Neural-network predictions for real and hypothetical materials.

ML-r2SCAN run on Ir₅PtSc₆ (space group Pnn2) finished: elastic constant C12 = 122 GPa
ML-r²SCAN+U+rVV10 run on Cl₁₄Fe₃K₄Na (space group C2/m) finished: lowest energy among non-FM spin configurations, referenced to FM = -10 meV per magnetic atom
ML-r2SCAN run on CoK₂O₂Rb (space group I4/mmm) finished: maximum atomic magnetic moment μ_max = 1.69 Bohr magnetons
ML-r2SCAN run on CoNb₂SrZn (space group P4/mmm) finished: reflectance at the dip = 49.5 %
ML-r2SCAN run on Ge₄Rh₄Zr₃ (space group Immm) finished: r.m.s. Fermi speed = 3.47 ×10⁵ m/s
ML-r²SCAN+rVV10 and r²SCAN run on Ag₂Cs₂Te₄Ti (space group C222) finished: max. thickness-mode k² = 0.09 %
ML-r²SCAN with spin–orbit coupling run on As₄Ga₂SnZn (space group I4̄2m) finished: linear spin-splitting coefficient for holes = 0.1066 eV Å
ML-HSE06 run on NaO₈Ta₃ (space group P2₁/c) finished: predicted min. direct gap (incl. SOC) = 5.10 eV